Estimates, from a fitted model

compound | ML-estimated low-frequency dielectric constant
CuBa2O3: 15.9
AlTlS2: 25.1
Cs0.3Rb1.7S: 6.8